Estimates, from a fitted model

Columns: ML-estimated band gap energy [electron volts]; ML-estimated point of fusion [kelvin]; ML-estimated compression modulus [GPa]; ML-estimated elastic modulus E [gigapascals]; ML-estimated heat of formation [eV/atom]
CsFeZnO3 | 2.72, 1443, 62, 66, -1.76
NaCa<sub>4</sub>Ta<sub>3</sub>SiO<sub>14</sub> | 4.86, 1846, 125, 140, -3.26
EuFe<sub>0.75</sub>Al<sub>2.25</sub>Sm<sub>4</sub>O<sub>12</sub> | 2.83, 2102, 174, 210, -3.53
BaBrI<sub>0.95</sub>F<sub>0.05</sub> | 5.52, 1059, 26.3, 31, -2.45
Na<sub>2</sub>Zn(GeTe<sub>3</sub>)<sub>2</sub> | 1.09, 749, 20.7, 23, -0.45
Ca<sub>2</sub>Fe<sub>0.95</sub>Ni<sub>0.05</sub>OsO<sub>6</sub> | 1.22, 1858, 163, 190, -2.28
BaCl<sub>1.4</sub>F<sub>0.6</sub> | 7.63, 1200, 39.2, 44, -3.38
Ce0.06La0.94CuTeO (P4/nmm) | 2.12, 1710, 70, 76, -2.06
holmium iron chromium oxide (HoFe0.46Cr0.54O3) | 1.94, 2183, 187, 230, -3.03
Ni<sub>0.75</sub>Zn<sub>0.25</sub>O | 3.58, 1950, 187, 210, -1.38
LiLuSiTe<sub>2</sub>S<sub>2</sub> | 1.97, 1187, 37.6, 44, -1.19
K2Cd0.05Fe0.95Ge3Se8 | 1.84, 892, 21.5, 28, -0.65
SnTl<sub>4</sub>Se<sub>4</sub> | 1.21, 718, 19.4, 21, -0.41
Cu<sub>0.2</sub>Ag<sub>1.8</sub>Se | 0.46, 1069, 63, 38, -0.15
ScAg<sub>3</sub>Te<sub>3</sub> | 0.45, 1111, 43.7, 41, -0.56
B<sub>3</sub>GaS<sub>6</sub> | 2.99, 895, 24.7, 42, -0.61